Values estimated by a neural network for materials that may not exist (not simulated directly):

Q: What does ML-r²SCAN+rVV10 give for orthorhombic C6H8YKN4 [Cmc21, #36]?
A: The formation enthalpy is -0.32 eV/atom.

Q: What does ML-r²SCAN+rVV10 give for tetragonal Fr2SiCl5F [I4mm, #107]?
A: The formation enthalpy is -2.14 eV/atom.